# Output of a DFT surrogate for materials that may not exist (not simulated directly)

With ML-DFT-r2SCAN, we obtain for Co6NbSc3Si5 (P2/m) a ρ0λ product of 30.7 ×10⁻¹⁶ Ω m².
Calculations on Ba2Pd4Sn3Sb (P-4m2) with ML-DFT-r2SCAN yield a ρ0λ product of 17.8 ×10⁻¹⁶ Ω m².
Calculations on C2Ge6STe3 (C2/m) with ML-DFT-r2SCAN yield a ρ0λ product of 39.8 ×10⁻¹⁶ Ω m².
With ML-DFT-r2SCAN, we obtain for Ba3Hg2Mg (Cmmm) a ρ0λ product of 19.3 ×10⁻¹⁶ Ω m².
Calculations on PdMg3Ir (P-1) with ML-DFT-r2SCAN yield a ρ0λ product of 17.1 ×10⁻¹⁶ Ω m².
Calculations on inverse Heusler GeMn2Ni with ML-DFT-r2SCAN yield a ρ0λ product of 13.9 ×10⁻¹⁶ Ω m².
With ML-DFT-r2SCAN, we obtain for Bi6MgSr5 (Immm) a ρ0λ product of 32.8 ×10⁻¹⁶ Ω m².
Calculations on Cu2AgSn4 (R-3m) with ML-DFT-r2SCAN yield a ρ0λ product of 11.0 ×10⁻¹⁶ Ω m².